Estimated by a model fitted to DFT

With ML-predicted hybrid DFT (HSE06), we obtain for a nearest-neighbor Ga_O–Li_Si pair in quartz (silicon dioxide) (space group P3221) (remark: shallow levels aren't counted) a (−1/−2) defect level above the top of the valence band of 5.74 eV.

Calculations on vanadium interstitial migration in bixbyite scandium(III) oxide (space group Ia-3) (3+ charge state) with estimated hybrid DFT (HSE06) yield a migration barrier of 1.84 eV.

With ML-predicted hybrid DFT (HSE06), we obtain for a nearest-neighbor F_O–Te_O pair in c-indium sesquioxide a binding energy for (F_O–Te_O)^{+5} formed from F_O^{+1} + Te_O^{+4} (positive = bound) of -0.89 eV.

With surrogate hybrid DFT (HSE06), we obtain for a nearest-neighbor N_O–Sc_Hf pair in monoclinic hafnium dioxide (remark: shallow levels aren't counted) a (+1/−2) defect level above the top of the valence band of 2.12 eV.

With ML-estimated hybrid DFT (HSE06), we obtain for a nearest-neighbor Ga_N–Si_N pair in beta-trisilicon tetranitride (space group P63/m) a binding energy for (Ga_N–Si_N)^{+3} formed from Ga_N^{+2} + Si_N^{+1} (positive = bound) of 0.41 eV.

With ML-predicted hybrid DFT (HSE06), we obtain for a nearest-neighbor Ag_Zr–Ni_Zr pair in zirconium orthosilicate (space group I41/amd) (remark: shallow levels aren't counted) a (−2/−3) defect level above the top of the valence band of 2.05 eV.

With surrogate hybrid DFT (HSE06), we obtain for a nearest-neighbor B_Sr–Si_O pair in antiferrodistortive strontium titanium oxide a binding energy for (B_Sr–Si_O)^{-3} formed from B_Sr^{-1} + Si_O^{-2} (positive = bound) of 1.36 eV.

With estimated hybrid DFT (HSE06), we obtain for a nearest-neighbor Li_Hf–Ta_Hf pair in hafnium zirconate (space group Pc) (an ordered alloy) a binding energy for (Li_Hf–Ta_Hf)^{0} formed from Li_Hf^{-1} + Ta_Hf^{+1} (positive = bound) of 0.43 eV.